Estimates, from a fitted model

Columns: ML-estimated elastic stiffness c_11 [GPa]; ML-estimated Debye temperature [kelvin]
Fe0.24Al0.56Co6.32W0.88 280 444
ordered Cs0.5Rb0.5Cl 37 165
SO 18 205
Pt(MoO4)2 120 288
MgRhIn5 120 227
ScCdAg2 110 231
Ru0.51Rh0.49 480 483
F2 6.3 157
Nd5Ga3 90 206
Ta0.08Al0.352Ni3.04As0.528 260 410
SiMo5Ir2 470 373
LaRh4Sb12 170 263
EuTi0.8Nb0.2O3 300 506
Au3Ni 200 196
Al0.752Cr0.88Co6.32Sn0.048 250 482
V0.88Cr0.12 260 405